# Machine-learning estimates

compound	space group	theory	crystallographic density D_x [g/cc]
KLiV2Mo2O12	P-1, #2	ML-r2SCAN+rVV10	3.56
Hf-Zn-In compound Hf6Zn5In	Immm, #71	ML-r²SCAN	11.4